Surrogate-model predictions

| Crystal | Symmetry | Case | Method | Remark | Result |
|---|---|---|---|---|---|
| monoclinic zirconia | #14 | Fe$_{\mathrm{Zr}}$–Mg$_{\mathrm{Zr}}$ pair | ML-estimated hybrid DFT (HSE06) | shallow levels aren't counted | transition level above valence band (+1/0) 0.75 eV |
| α-alumina | #167 | Ta$_{\mathrm{Al}}$–H$_{\mathrm{i}}$ pair | estimated hybrid DFT (HSE06) | shallow levels aren't counted | transition level above valence band (-1/-2) 7.78 eV |
| HfO2 | Pca21 | interstitial Fe next to interstitial H | ML-estimated hybrid DFT (HSE06) | shallow levels aren't counted | transition level above valence band (-1/-3) 5.46 eV |